Properties predicted by machine learning (not simulated directly).

* a-Si-Sr-O-N (cation ratio Si:Sr = 75:25, N/(N+O) = 0.17): ML-HSE06 (remark: a learned potential made the glass) estimated E_g including tail states 4.53 eV